Estimated by a model fitted to DFT

With surrogate HSE06 hybrid DFT, we obtain for interstitial Li next to interstitial vanadium (V, which isn't a vacancy) in diamond cubic Si (Fd-3m) a binding energy Eb for neutral pair from neutral constituents (positive = bound) of 0.65 eV. With estimated HSE06 hybrid DFT, we obtain for Mg on Ti's site next to Y on Ti's site in tetragonal SrTiO3 (I4/mcm) a binding energy Eb for Fermi level in the middle of the gap (positive = bound) of -0.22 eV. With estimated r2SCAN meta-GGA, we obtain for As diffusing interstitially in ZrSiO4 (I41/amd) (zircon-type, +1 charge state) a migration barrier of 0.55 eV. Calculations on Mg on In's site next to interstitial vanadium (V, which isn't a vacancy) in InGaZnO4 (P2/m) (an ordered alloy) with estimated HSE06 hybrid DFT yield a binding energy Eb for Fermi level at the conduction band minimum (positive = bound) of 0.67 eV.